Estimated by a model fitted to DFT

Within ML-predicted r²SCAN+rVV10, Pna21 ZnCl2(010) on P42/mmc PtS(110) is found to have a W_sep of 0.65 J/m2.
Cmcm V2B3(111) on Pnma BaBr2(001) was studied in ML-predicted r²SCAN+rVV10 (remark: this method failed a lab check: work of separation), where its W_sep equals 0.69 J/m2.
Within ML-predicted r²SCAN+rVV10, P42/mnm RuO2(100) on Pnnm CuSe2(101) is found to have a W_sep of 0.62 J/m2.
Within ML-predicted r²SCAN+rVV10, the α-MoB-structured WB(110)–Cu(001) interface (remark: this method has passed no lab check, and failed one on pairs that react) is found to have a W_sep of 3.21 J/m2.
Within ML-predicted r²SCAN+rVV10, Fm-3m CoSi2(111)/Cmcm InBr(010) (remark: this method failed a lab check: work of separation) is found to have a W_sep of 0.62 J/m2.
Within ML-predicted r²SCAN+rVV10, P4/mmm MnPd(001) on Fm-3m Ir(110) is found to have a W_sep of 5.2 J/m2.
Within ML-predicted r²SCAN+rVV10, P63/mmc Zr2InN(0001) on Immm Na2PtO2(001) (remark: this method failed a lab check: work of separation) is found to have a W_sep of 1.98 J/m2.
Within ML-predicted r²SCAN+rVV10, C2/m CuAl(001) on Cmcm LaRh(010) is found to have a W_sep of 2.6 J/m2.
Within ML-predicted r²SCAN+rVV10, Pm-3m BaMoO3(100)/I4/mcm TiSb2(110) is found to have a W_sep of 1.89 J/m2.
Within ML-predicted r²SCAN+rVV10, Fd-3m YPt2(110)/Pnma YF3(010) (remark: this method failed a lab check: work of separation) is found to have a W_sep of 0.87 J/m2.
the C40-structured NbSi2(11−21)–Re(0001) interface was studied in ML-predicted r²SCAN+rVV10 (remark: this method has passed no lab check, and failed one on pairs that react), where its W_sep equals 4.77 J/m2.
F-43m InSb(111)A/R-3m Ba3P2O8(0001) was studied in ML-predicted r²SCAN+rVV10, where its W_sep equals 0.45 J/m2.
Im-3m Mo(110) on P-3m1 MgCl2(0001) was studied in ML-predicted r²SCAN+rVV10 (remark: this method failed a lab check: work of separation), where its W_sep equals 0.26 J/m2.
Within ML-predicted r²SCAN+rVV10, P63/mmc Ta2GaC(0001)/R-3m PdCoO2(01-12) is found to have a W_sep of 4.06 J/m2.
Fm-3m PtIn2(111) on Fd-3m Si(110) was studied in ML-predicted r²SCAN+rVV10 (remark: this method failed a lab check: work of separation), where its W_sep equals 1.75 J/m2.
Pm-3m YZn(100)/C2221 Y3TaO7(010) was studied in ML-predicted r²SCAN+rVV10 (remark: this method failed a lab check: work of separation), where its W_sep equals 1.49 J/m2.